Estimates, from a fitted model

The ML-estimated average atomic volume of FeSBr7 has a value of 31.8 Å^3.
Similarly, the ML-estimated energy gap of Sn2SbO1.92Se0.08I3 is 1.85 eV.
Just to confirm, the room-temperature ML-estimated melting temperature T_m of Nd26Ru8Ir9 is 1200 K.
CrCu2Sn [Fm-3m] is described by an ML-estimated total thermal conductivity of 23.8 W/(m K).
The ML-estimated band gap of Ce(GaSe2)3 at room temperature is 1.88 eV.
Take the ML-estimated static dielectric constant ε_s of Ta2Pb1.95Sn0.05Mo4O15 to be 77.
# ML-estimated highest phonon frequency of Na2CuN2Cl2O4: 1301 cm-1
IIRC the ML-estimated lattice thermal conductivity of TiInAu is around 7.7 W/(m K).